A fitted model's guesses for real and hypothetical materials (not first-principles results)

## VTe₂ contact to monolayer PdS₂
ML-r²SCAN+rVV10 with HSE06 band edges results
remark: this method failed a lab check
Ec − EF at the interface: 0.89 eV

## Co(101̄0) contact to monolayer Bi₂Se₃
ML-r²SCAN+rVV10 with HSE06 band edges results
remark: this method failed a lab check
Ec − EF at the interface: -0.58 eV